Machine-learning estimates for materials that may not exist:

NbS2I2 bilayer; ML-r2SCAN+rVV10 (remark: this method failed a lab check); work of separation 0.225 J m⁻²
Ta2PdTe6 bilayer; ML-r2SCAN+rVV10 (remark: this method failed a lab check); work of separation 0.352 J m⁻²
YSe3 bilayer; ML-r2SCAN+rVV10 (remark: this method failed a lab check); work of separation 0.372 J m⁻²
bilayer TiVS; ML-r2SCAN+rVV10 (remark: this method failed a lab check); work of separation 0.469 J m⁻²